Estimates, from a fitted model

# ML-estimated φ [eV]; ML-estimated bulk modulus K [GPa]; ML-estimated volume per atom [Å³]; ML-estimated temperature of fusion [K]; ML-estimated formation enthalpy [eV/at.]
Bi0.66Sb0.34Te2Tl is 4.8 36 33.4 892 -0.25
Y0.2Al0.8 is 3.9 78 19.51 1347 -0.36
GeSbSe3 is 5.4 35 26.7 842 -0.29
Sr8Ga3.3Si42.7 is 4.1 77 19.72 1178 -0.19
AgBi(VSe3)2 is 5.0 48 22.7 1087 -0.53
Ho0.4Sc0.6 is 3.3 49 27.4 1601 -0.10
Y2SnH5I3O is 4.4 19 21.6 793 -1.11
DyFe4As12 is 4.8 120 16.66 1370 -0.37